Estimated by a model fitted to DFT

{"formula": "CuInSe₂ (110) (I4̄2d) with a Ru (0001) (P6₃/mmc) overlayer", "xc": "ML-estimated r2SCAN+rVV10", "remark": "this method failed a lab check: work of separation", "ideal work of separation [J/m^2]": 2.16}
{"formula": "YGa₂ (0001) (P6/mmm) with a ZrRu (111) (Pm3̄m) overlayer", "xc": "ML-estimated r2SCAN+rVV10", "ideal work of separation [J/m^2]": 3.69}
{"formula": "RuAl (100) (Pm3̄m) with a WC (112̄0) (P6̄m2) overlayer", "xc": "ML-estimated r2SCAN+rVV10", "ideal work of separation [J/m^2]": 5.39}
{"formula": "Pt (100) (Fm3̄m) with a Ta₂C (011̄1) (P3̄m1) overlayer", "xc": "ML-estimated r2SCAN+rVV10", "ideal work of separation [J/m^2]": 5.08}
{"formula": "Pm-3m LaMg(110) on P6/mmm ScB2(10-11)", "xc": "ML-estimated r2SCAN+rVV10", "ideal work of separation [J/m^2]": 2.3}
{"formula": "Fm-3m LaN(100) on F-43m ZnS(100)", "xc": "ML-estimated r2SCAN+rVV10", "ideal work of separation [J/m^2]": 1.55}
{"formula": "P63/mmc PtSb(10-11) on Pm-3m ScPd3(100)", "xc": "ML-estimated r2SCAN+rVV10", "ideal work of separation [J/m^2]": 3.03}
{"formula": "Pm-3m VRh3(111) on P63/mmc Ti2AlC(0001)", "xc": "ML-estimated r2SCAN+rVV10", "ideal work of separation [J/m^2]": 5.33}
{"formula": "LaYO₃ (110) (Pnma) with a Pt₂B (101̄0) (P6₃/mmc) overlayer", "xc": "ML-estimated r2SCAN+rVV10", "remark": "this method failed a lab check: work of separation", "ideal work of separation [J/m^2]": 1.6}
{"formula": "Cu₃NbS₄ (100) (P4̄3m) with a NaYS₂ (101̄4) (R3̄m) overlayer", "xc": "ML-estimated r2SCAN+rVV10", "ideal work of separation [J/m^2]": 0.95}
{"formula": "P6/mmm ScB2(10-11) on P21/c Pt5Se4(001)", "xc": "ML-estimated r2SCAN+rVV10", "ideal work of separation [J/m^2]": 2.02}
{"formula": "R-3c LaCuO3(10-14) on Fm-3m KH(110)", "xc": "ML-estimated r2SCAN+rVV10", "remark": "this method failed a lab check: work of separation", "ideal work of separation [J/m^2]": 1.05}